According to an ML model of a learned potential, amorphous GeAsSbSe (atomic ratio Ge:As:Sb:Se = 27:21:18:34) has a density ρ of 4.93 g cm⁻³.
According to ML-r2SCAN+rVV10, Ba3AlAs3 in Cmce has an average electron effective mass of 0.63 m0.
At the ML-r2SCAN+rVV10 level, amorphous Ta20.5Al6.5Zr4O69 (remark: a learned potential made the glass) shows a density ρ of 6.69 g cm⁻³.
At the ML-r2SCAN level, Hf6Cr3Ni7Pt2 in P2/m shows a formation enthalpy of -0.47 eV atom⁻¹.
According to ML-r2SCAN with HSE06 band edges, the N vacancy (V_{N}) in Y3GaN4 in Cm (remark: further charges may be stable) has a transition level ε(+/0) measured from the VBM of 2.08 eV.
According to ML-r2SCAN, SeLa2In3 in P4/mmm has a modulus of rigidity of 26.8 GPa.
According to ML-r2SCAN+rVV10, Ni(001) on VN(110) (rock salt structure) (remark: this method failed a lab check) has an interfacial work of separation of 3.91 J/m2.
According to ML-r2SCAN, quasi-harmonic to first order, YHfAl2B6 in C2/c has an average linear CTE at 300 K (r2SCAN) of 6.7 ×10⁻⁶ K⁻¹.
At the ML-r2SCAN level, Pt4Zn3Ga in I4/mmm shows a formation enthalpy of -0.64 eV atom⁻¹.
According to ML-r2SCAN, Zr3CrNi2Ir4Pd6 in I4/mmm has a plasma energy of 3.64 eV.
At the ML-HSE06 on a learned potential's paths level, Ca migration by the interstitial mechanism in CaAl2O(BO3)2 in R-3c (charge: 2, path: the easiest) shows a migration barrier Em of 1.10 eV.
According to ML-r2SCAN, Ta2MoCN2 in Amm2 has a formation enthalpy of -0.95 eV atom⁻¹.
According to ML-r2SCAN, CuGaAl2 in P4/mmm has a predicted bandgap energy of 0.00 eV.
At the ML-r2SCAN level, AlGa3Sb3AsO16 in Pbcn shows an isotropic average of the lattice thermal conductivity tensor at 300 K without isotopic disorder (phonon Boltzmann equation, r2SCAN meta-GGA) of 14.3 W/m-K.
According to ML-r2SCAN+rVV10, 1L PtTe2 in contact with PdBi2 has an unrelaxed interfacial cleavage energy of 0.46 J/m2.
According to ML-r2SCAN, a (103) slab of Gd3Rh11 in Immm has a specific surface energy of 1.92 J/m2.